Machine-learning estimates for materials that may not exist (not first-principles results)

Crystal & Method & Remark & Valence band discontinuity ΔEv (positive if higher in the first layer) [eV] \\
\hline
β-In0.25Al0.75GaO3/β-Ga1.5In0.5O3 heterojunction grown on β-Al2O3(001) & an ML model of a dielectric-dependent hybrid + SOC & this method failed a lab check & -0.19 \\
KSb0.75Ta0.25O3/NaSbO3 heterojunction grown on NdGaO3(001) & an ML model of a dielectric-dependent hybrid + SOC & this method failed a lab check & 0.24 \\
β-Al0.75In0.5Ga0.75O3/β-AlGa0.5In0.5O3 heterojunction grown on β-Ga2O3(010) & an ML model of a dielectric-dependent hybrid + SOC & this method failed a lab check & 0.09 \\
Ba0.5Ca0.5Hf0.25Sn0.75O3/LaSc0.25Ga0.75O3 heterojunction grown on LaScO3(001) & an ML model of a dielectric-dependent hybrid + SOC & this method failed a lab check & -0.66 \\
SrZrO3/KSbO3 on Ba0.5Ca0.5Hf0.5Ti0.5O3(001) & an ML model of a dielectric-dependent hybrid + SOC & this method failed a lab check & -0.04 \\
β-Al1.25In0.25Ga0.5O3/β-Al1.25Ga0.75O3 on β-Ga2O3(001) & an ML model of a dielectric-dependent hybrid + SOC & this method failed a lab check & -0.01 \\
β-Ga1.5Al0.5O3/β-AlGa0.5In0.5O3 heterojunction grown on β-Ga2O3(010) & an ML model of a dielectric-dependent hybrid + SOC & this method failed a lab check & 0.12 \\
β-Ga0.75Al1.25O3/β-Ga2O3 heterojunction grown on β-Al1.25In0.5Ga0.25O3(−201) & an ML model of a dielectric-dependent hybrid + SOC & this method failed a lab check & -0.26 \\
β-Ga1.25Al0.75O3/β-Al1.5In0.25Ga0.25O3 heterojunction grown on β-Al0.5Ga1.5O3(−201) & an ML model of a dielectric-dependent hybrid + SOC & this method failed a lab check & 0.03 \\
SrSnO3/Bi0.5Y0.5ScO3 heterojunction grown on KTaO3(001) & an ML model of a dielectric-dependent hybrid + SOC & this method failed a lab check & -1.68 \\
β-Ga1.5Al0.5O3/β-In0.25Al0.75GaO3 heterojunction grown on β-AlGaO3(−201) & an ML model of a dielectric-dependent hybrid + SOC & this method failed a lab check & -0.15 \\
SrTiO3/La0.5Bi0.5Ga0.25Sc0.75O3 heterojunction grown on SrZr0.5Sn0.5O3(001) & an ML model of a dielectric-dependent hybrid + SOC & this method failed a lab check & -0.22 \\
NaSbO3/PbZr0.25Sn0.75O3 on SrTiO3(001) & an ML model of a dielectric-dependent hybrid + SOC & this method failed a lab check & -1.46 \\
β-YInO3/β-AlGa0.75In0.25O3 heterojunction grown on β-Al1.5Ga0.5O3(−201) & an ML model of a dielectric-dependent hybrid + SOC & this method failed a lab check & 0.67 \\
LaGaO3/Sr0.5Ca0.5Zr0.5Hf0.5O3 heterojunction grown on CaZr0.5Hf0.5O3(001) & an ML model of a dielectric-dependent hybrid + SOC & this method failed a lab check & 0.51 \\
β-In0.25Ga1.75O3/β-AlIn0.25Ga0.75O3 on β-Al0.25Ga1.75O3(−201) & an ML model of a dielectric-dependent hybrid + SOC & this method failed a lab check & 0.20 \\
KTaO3/Ca0.5Sr0.5ZrO3 heterojunction grown on La0.5Y0.5ScO3(001) & an ML model of a dielectric-dependent hybrid + SOC & this method failed a lab check & 0.36 \\
SrHf0.5Ti0.5O3/La0.5Y0.5Al0.5Sc0.5O3 on PbTiO3(001) & an ML model of a dielectric-dependent hybrid + SOC & this method failed a lab check & -0.10 \\
β-Al0.25In0.5Ga1.25O3/β-Al1.25In0.5Ga0.25O3 heterojunction grown on β-Al0.25In0.25Ga1.5O3(010) & an ML model of a dielectric-dependent hybrid + SOC & this method failed a lab check & 0.28 \\
PbSnO3/Ba0.5Pb0.5Sn0.25Ti0.75O3 on BaSnO3(001) & an ML model of a dielectric-dependent hybrid + SOC & this method failed a lab check & 0.07 \\
KNb0.75Ta0.25O3/Ag0.5K0.5NbO3 heterojunction grown on LaYO3(001) & an ML model of a dielectric-dependent hybrid + SOC & this method failed a lab check & -0.09 \\
β-Al0.25In0.25Ga1.5O3/β-AlGa0.75In0.25O3 heterojunction grown on β-Al0.5In0.5GaO3(−201) & an ML model of a dielectric-dependent hybrid + SOC & this method failed a lab check & 0.18 \\
BaZrO3/Pb0.5Ba0.5HfO3 heterojunction grown on KTaO3(001) & an ML model of a dielectric-dependent hybrid + SOC & this method failed a lab check & -0.82 \\
β-Ga2O3/β-In0.5Al1.5O3 heterojunction grown on β-Al0.75Ga1.25O3(010) & an ML model of a dielectric-dependent hybrid + SOC & this method failed a lab check & 0.21 \\
NaSbO3/NaSb0.5Ta0.5O3 heterojunction grown on K0.5Ag0.5TaO3(001) & an ML model of a dielectric-dependent hybrid + SOC & this method failed a lab check & -0.07 \\
β-Al1.25In0.25Ga0.5O3/β-AlGa0.5In0.5O3 heterojunction grown on β-Ga2O3(010) & an ML model of a dielectric-dependent hybrid + SOC & this method failed a lab check & -0.09 \\
β-In0.5Al0.5GaO3/β-AlGa0.5In0.5O3 heterojunction grown on β-Al0.5In0.25Ga1.25O3(010) & an ML model of a dielectric-dependent hybrid + SOC & this method failed a lab check & 0.26 \\
BaTiO3/PbTi0.5Sn0.5O3 heterojunction grown on SrHfO3(001) & an ML model of a dielectric-dependent hybrid + SOC & this method failed a lab check & -0.44 \\
SrZr0.25Hf0.75O3/BiAlO3 on BiAl0.75Ga0.25O3(001) & an ML model of a dielectric-dependent hybrid + SOC & this method failed a lab check & -1.08 \\
KSb0.5Ta0.5O3/PbZrO3 heterojunction grown on Sr0.5Pb0.5TiO3(001) & an ML model of a dielectric-dependent hybrid + SOC & this method failed a lab check & -1.50 \\
SrZr0.25Hf0.75O3/Sr0.5Pb0.5Hf0.25Ti0.75O3 on La0.5Y0.5Sc0.75Lu0.25O3(001) & an ML model of a dielectric-dependent hybrid + SOC & this method failed a lab check & -1.37 \\
PbGeO3/PbTi0.5Sn0.5O3 heterojunction grown on SrTiO3(001) & an ML model of a dielectric-dependent hybrid + SOC & this method failed a lab check & -0.13 \\